Estimates, from a fitted model

For each compound: ML-estimated fusion temperature [kelvin]; ML-estimated characteristic Debye temperature [K]; ML-estimated bulk modulus [GPa]; ML-estimated thermal conductivity λ [W/m·K]
PdEr3Gd3Ca2O13 | 2100 411 150 1.23
TaAlPt | 2000 314 200 12.2
Eu0.7Sr0.3S | 2100 274 57 2.62
GeMg | 980 347 54 14.8
BrIn2O3Sr | 1600 287 74 2.51
Pb2CsI5 | 720 96.1 11 0.313
K3LuCl6 | 1000 193 18 1.37
Rh8In9Ho26 | 1300 201 68 4.18
CSBr7N6O2F5 | 280 128 9 0.86
BaBrCl | 1100 197 32 1.05
CsYS2 | 1900 268 46 2.26
YbCo | 1200 200 70 16.1
NaMg5 | 750 368 28 72
Ti6O23 | 740 416 37 4.22
SAl | 1400 323 32 11.6
AgCoBr3 | 650 133 20 0.69
ScCl0.2Br2.8 | 970 168 16 1.32
CeRb2I6 | 830 107 12 0.56
Cu4C | 1200 342 140 28.6
MnCs3I5 | 760 103 11 0.57
LaK3Br6 | 900 146 14 0.71
Ta2CoBr13 | 600 122 12 0.84
Sc26In9Rh8 | 1400 280 90 3.08
FeAl2BaTe3O11 | 1300 340 65 1.52
Ag2Ca2Te2S | 1400 211 48 0.66
SbSeCl | 660 165 26 1.10
Li3ZnBr5 | 690 191 19 0.87
Rh0.06Ru0.94 | 2400 535 320 84
CdPrK7Cl12 | 860 200 18 0.67
Au3RuBr3Cl9 | 400 121 14 0.74
HAg | 700 233 55 3.47
O0.15S1.85Ti1.015 | 1400 339 50 3.10